Estimated by a model fitted to DFT

| formula | method | remark | work of separation [J/m²] |
|---|---|---|---|
| I4/mmm TaNi2(110) on P6/mmm LaGa2(0001) | ML-r2SCAN+rVV10 | - | 3.64 |
| film of InSe(0001) [P6_3/mmc] on trigonal SrMg2Sb2(0001) | ML-r2SCAN+rVV10 | - | 0.32 |
| P63/mmc Mo2GaC(10-12) on P63/mmc Ti(10-10) | ML-r2SCAN+rVV10 | - | 5.59 |
| film of hexagonal NbB2(0001) on cubic HfW2(111) | ML-r2SCAN+rVV10 | - | 7.41 |
| film of L12 Ni3Si(111) on bct Pa(110) | ML-r2SCAN+rVV10 | - | 4.22 |
| film of trigonal HfTe2(0001) on rhombohedral Ge4As2Te7(0001) | ML-r2SCAN+rVV10 | this method failed a lab check: work of separation | 0.32 |
| film of cubic YIr2(111) on rhombohedral Sb2Te2Se(0001) | ML-r2SCAN+rVV10 | this method failed a lab check: work of separation | 1.81 |
| Fm-3m ThGe(100) on Cmcm V2B3(010) | ML-r2SCAN+rVV10 | - | 4.1 |
| film of orthorhombic YGe(001) on orthorhombic Y3Ge5(010) | ML-r2SCAN+rVV10 | - | 1.66 |
| film of fcc Rh(111) on hexagonal CdS(0001)A | ML-r2SCAN+rVV10 | this method failed a lab check: work of separation | 2.04 |
| film of NaCl-type ThGe(100) on P-AuBr(001) | ML-r2SCAN+rVV10 | this method failed a lab check: work of separation | 0.56 |
| film of cubic ZnS(111)A on layered LiNbO2(0001) | ML-r2SCAN+rVV10 | - | 0.78 |
| film of rhombohedral LiCoO2(10-14) on trigonal CaMg2As2(0001) | ML-r2SCAN+rVV10 | - | 1.01 |
| P63/mmc Ho(10-11) on Pm-3n Nb3Sn(111) | ML-r2SCAN+rVV10 | - | 3.11 |
| film of cubic LaRu2(110) on CsCl-type HoHg(110) | ML-r2SCAN+rVV10 | - | 3.1 |
| film of hexagonal Mg(10-11) on CrB-type NiB(010) | ML-r2SCAN+rVV10 | - | 2.7 |
| film of rhombohedral CdCN2(01-12) on cubic NaCl(100) | ML-r2SCAN+rVV10 | - | 0.33 |
| film of cubic LiBr(100) on cubic CaO(100) | ML-r2SCAN+rVV10 | - | 0.36 |
| film of cubic Ca3SnO(110) on tetragonal PrSF(001) | ML-r2SCAN+rVV10 | - | 0.87 |
| film of hexagonal Mn5Ge3(10-10) on cubic C(110) | ML-r2SCAN+rVV10 | this method failed a lab check: work of separation | 3.49 |
| film of α-W(100) on tetragonal Cr5B3(101) | ML-r2SCAN+rVV10 | - | 6.12 |
| Pm-3m LaPb3(110) on I4/mcm Hf2Ge(211) | ML-r2SCAN+rVV10 | - | 2.04 |
| Pnma YAlO3(100) on Pnma Ba3GeO(010) | ML-r2SCAN+rVV10 | - | 1.34 |
| film of tetragonal ZrH2(101) on rhombohedral CsGeI3(11-20) | ML-r2SCAN+rVV10 | this method failed a lab check: work of separation | 0.47 |
| film of orthorhombic ZrSi(001) on monoclinic ScTaO4(110) | ML-r2SCAN+rVV10 | this method failed a lab check: work of separation | 1.48 |
| film of hexagonal NbN(10-12) on fcc Rh(100) | ML-r2SCAN+rVV10 | - | 5.15 |
| film of cubic Rb2TeCl6(110) on trigonal ThCu2P2(10-11) | ML-r2SCAN+rVV10 | - | 0.81 |
| film of L21 Co2FeAl(110) on tetragonal CdGeAs2(100) | ML-r2SCAN+rVV10 | this method failed a lab check: work of separation | 2.37 |
| Tl(0001) on ZrO2(001) (baddeleyite structure) | ML-r2SCAN+rVV10 | this method failed a lab check: a work of adhesion's change between two substrates | 0.49 |
| film of tetragonal CoPt(001) on CrB-type NiB(111) | ML-r2SCAN+rVV10 | - | 4.54 |
| film of fcc Pd(100) on cubic RhSi(110) | ML-r2SCAN+rVV10 | - | 3.87 |
| F-43m ZnS(110) on Pnma BaCO3(001) | ML-r2SCAN+rVV10 | - | 0.35 |